A fitted model's guesses

| Crystal | Symmetry | Theory | ΔEf [eV atom⁻¹] |
|---|---|---|---|
| Zr2WPt | P4/mmm, #123 | ML-DFT (r2SCAN) | -0.5 |
| Ta2Nb2BP3 | P31m | ML-DFT (r2SCAN) | -0.9 |